Machine-learning estimates, not calculations

ML-predicted r²SCAN+rVV10 gives Fm-3m Au(100) on Pm-3m ScAl3(111) a W_sep of 3.12 J/m^2.
ML-predicted r²SCAN+rVV10 gives a Mo₂N(101) (I4₁/amd)/BeO(11-20) (P6₃mc) stack (remark: this method failed a lab check: work of separation) a W_sep of 1.33 J/m^2.
ML-predicted r²SCAN+rVV10 predicts that a TbNiSb(100) (F-43m)/BaTiO₃(100) (P4mm) stack has a W_sep of 1.94 J/m^2.
ML-predicted r²SCAN+rVV10 predicts that a Sr₂PdO₃(001) (Immm)/GaS(0001) (P6₃/mmc) stack has a W_sep of 0.37 J/m^2.
ML-predicted r²SCAN+rVV10 predicts that an Y₂BiO₂(101) (I4/mmm)/TaB(111) (Cmcm) stack has a W_sep of 1.95 J/m^2.
ML-predicted r²SCAN+rVV10 predicts that I4/mcm TiSb2(112) on P63/mmc Ti3SiC2(0001) has a W_sep of 3.58 J/m^2.
ML-predicted r²SCAN+rVV10 predicts that an AuSn₄(110) (Ccce)/BaNb₄O₆(001) (P4/mmm) stack has a W_sep of 0.76 J/m^2.
ML-predicted r²SCAN+rVV10 gives a Li₂S(111) (Fm-3m)/NaHoS₂(0001) (R-3m) stack a W_sep of 0.69 J/m^2.
ML-predicted r²SCAN+rVV10 gives a TlI(001) (Cmcm)/LiZnP(110) (F-43m) stack a W_sep of 0.58 J/m^2.
ML-predicted r²SCAN+rVV10 predicts that a HfH₂(101) (I4/mmm)/Nb₆C₅(11-1) (C2/m) stack has a W_sep of 3.21 J/m^2.
ML-predicted r²SCAN+rVV10 gives Fm-3m Rb2TeCl6(100) on Fm-3m CsH(100) a W_sep of 0.23 J/m^2.
ML-predicted r²SCAN+rVV10 predicts that a Hf₅Te₄(100) (I4/m)/RuO₂(100) (P4₂/mnm) stack has a W_sep of 2.77 J/m^2.
ML-predicted r²SCAN+rVV10 gives a SrZrO₃(101) (Pnma)/NaInSe₂(10-14) (R-3m) stack a W_sep of 1.09 J/m^2.
ML-predicted r²SCAN+rVV10 gives a Pt(100) (Fm-3m)/Cr(100) (Im-3m) stack a W_sep of 4.99 J/m^2.
ML-predicted r²SCAN+rVV10 gives a GaF₃(10-14) (R-3c)/Ag₂GeS₃(110) (Cmc2₁) stack a W_sep of 0.63 J/m^2.
ML-predicted r²SCAN+rVV10 predicts that P4/mmm TiAl(001) on P4/mbm Ta3B2(111) has a W_sep of 5.17 J/m^2.
ML-predicted r²SCAN+rVV10 predicts that a RhTe(10-10) (P6₃/mmc)/BaZnO₂(01-12) (P3₁21) stack (remark: this method failed a lab check: work of separation) has a W_sep of 0.79 J/m^2.
ML-predicted r²SCAN+rVV10 gives the rock salt-structured BaO(110)/Pt₃Sn(111) interface (remark: this method failed a lab check: a work of adhesion's change between two substrates) a W_sep of 1.2 J/m^2.
ML-predicted r²SCAN+rVV10 predicts that a CuAl(11-2) (C2/m)/PrOI(001) (P4/nmm) stack (remark: this method failed a lab check: work of separation) has a W_sep of 0.32 J/m^2.
ML-predicted r²SCAN+rVV10 gives a Tc(0001) (P6₃/mmc)/CuSe₂(001) (Pnnm) stack a W_sep of 3.27 J/m^2.
ML-predicted r²SCAN+rVV10 gives a TiSi₂(001) (Cmcm)/Y₂Si₂O₇(010) (C2/m) stack (remark: this method failed a lab check: work of separation) a W_sep of 0.86 J/m^2.
ML-predicted r²SCAN+rVV10 predicts that Fm-3m Pd(111) on R-3m RbLuS2(0001) (remark: this method failed a lab check: work of separation) has a W_sep of 0.47 J/m^2.
ML-predicted r²SCAN+rVV10 gives a ZrGe₂(001) (Cmcm)/V₆Si₅(110) (Ibam) stack a W_sep of 2.72 J/m^2.
ML-predicted r²SCAN+rVV10 gives P63/mmc NiSb(10-11) on I4/mmm Ba2SnO4(001) (remark: this method failed a lab check: work of separation) a W_sep of 0.94 J/m^2.